Surrogate-model predictions

1. film of SrTiN2(001) on Ca4Al6O13(100): ML-predicted r²SCAN+rVV10 work of separation 1.39 J/m²